| Compound | Theory | Remark | Ideal work of separation (W_sep) [J m-2] |
|---|---|---|---|
| SrPd5 (0001) [P6/mmm] grown on Al (111) [Fm-3m], fit 2 | ML-r2SCAN+rVV10 | this method failed a lab check | 4.67 |
| MoN (10-10) [P63mc] grown on Ta3N5 (001) [Cmcm] | ML-r2SCAN+rVV10 | this method failed a lab check | 2.83 |